compound; symmetry; theory; bulk modulus K [GPa]
Ti2NbPd; P4/mmm; ML-r2SCAN+rVV10; 160
YKO2; P21/c; ML-DFT-r2SCAN; 72
trigonal Ba₃Cr₃La₁₅S₂₅Se₃; No. 156; ML-DFT-r2SCAN; 60
Ti3CoC4; Cmmm; ML-DFT-r2SCAN; 270
tetragonal Ba₇Mn₄O₁₈RaSr₂; No. 123; ML-r2SCAN+U; 103
monoclinic As₄CaHgO₁₂; No. 15; ML-r2SCAN+U; 62
orthorhombic CuNb₅; No. 63; ML-DFT-r2SCAN; 174
triclinic Cu₇SiZn₄; No. 2; ML-DFT (LDA); 160